These calculated values have been blurred a little, so none is exact

At the approximate r2SCAN level, S on interstitial sites, q = -2 in wurtzite AlN (remark: r2SCAN's barrier changed by +0.35 eV from the smaller supercell to the larger, so it may not be converged in the cell's size) shows a long-range migration barrier (within the (0 0 1) plane) of 1.49 eV.

According to approximate HSE06, migration of interstitial Ag in Si [Fd-3m] (diamond-cubic, charge +1) has a long-range migration barrier (in all three dimensions) of 0.19 eV.

According to approximate r2SCAN, the Ca interstitial in the +2 charge state in TiO2 (anatase) has a migration energy (in all three dimensions) of 0.89 eV.

At the approximate r2SCAN level, vacancy-mediated Co_Ta (V_Ta partner) in rock-salt TaC (remark: The search reached its limit of time before it had tried every likely hop, so a lower path is likelier than usual; The lowest form has the vacancy as far from the guest as the definition allows, so they may repel, and be kept together only by the definition) shows a migration barrier (in all three dimensions) of 4.01 eV.

According to approximate r2SCAN, Na atom at an interstitial site with charge +1 in HfSiO4 [I41/amd] (zircon-type) has a migration energy (along [0 0 1]) of 0.01 eV.

At the approximate r2SCAN level, Ta on interstitial sites, q = +2 in ZrSiO4 [I41/amd] (zircon-type, unpaired electrons: 1) shows an activation energy for migration (along [0 0 1]) of 0.52 eV.

According to approximate r2SCAN, interstitially diffusing F with charge -1 in InP (zinc-blende) has a kinetic barrier to long-range diffusion (in all three dimensions) of 0.79 eV.

At the approximate HSE06 level, interstitially diffusing He in charge state 0 in WSe2 (bulk 2H) shows an activation energy for migration (within the (0 0 1) plane) of 0.96 eV.